1. Ba3B2As4 [C2/m], at 300 K: ML-r²SCAN+rVV10 isotopically pure lattice thermal conductivity 1.42 W/(m K)
2. trigonal strontium beryllium arsenide (SrBe₂As₂) [P3̄m1], at 300 K: ML-r²SCAN isotopically pure lattice thermal conductivity 19.1 W/(m K)
3. orthorhombic barium calcium hydride (Ba₂CaH₆) [Cmce], at 300 K: ML-r²SCAN isotopically pure lattice thermal conductivity 4.1 W/(m K)
4. rhombohedral B₁₅CaK₇O₃₀Y₂ [R32]: ML-r²SCAN+rVV10 mean lattice thermal conductivity with one isotope of each element at 300 K by the Boltzmann equation in r2SCAN 0.96 W/(m K)
5. monoclinic Ag₂HgSSe₃Si [Cm], at 300 K: ML-r²SCAN isotopically pure lattice thermal conductivity 0.320 W/(m K)
6. orthorhombic calcium holmium oxide (Ca₂Ho₂O₅) [Ima2], at 300 K: ML-r²SCAN isotopically pure lattice thermal conductivity 3.13 W/(m K)
7. BaFe2(V2O7)2 [P-1], at 300 K: ML-r²SCAN+U isotopically pure lattice thermal conductivity 2.21 W/(m K)
8. LuNiS2 [P3m1], at 300 K: ML-r²SCAN isotopically pure lattice thermal conductivity 3.8 W/(m K)
9. monoclinic FHOSn [C2/m], temperature: 300: ML-r²SCAN+rVV10 mean lattice thermal conductivity with one isotope of each element at 300 K by the Boltzmann equation in r2SCAN 2.56 W/(m K)
10. Li3Ni2Ge3PdO12 [P1], at 300 K: ML-r²SCAN isotopically pure lattice thermal conductivity 6.4 W/(m K)
11. tetragonal silver zinc aluminum telluride (AgZn₂AlTe₄) [I4̄2m]: ML-r²SCAN mean lattice thermal conductivity with one isotope of each element at 300 K by the Boltzmann equation in r2SCAN 4.4 W/(m K)
12. ZnCdIn2Ag2Te6 [Fdd2], temperature: 300: ML-r²SCAN+rVV10 mean lattice thermal conductivity with one isotope of each element at 300 K by the Boltzmann equation in r2SCAN 1.23 W/(m K)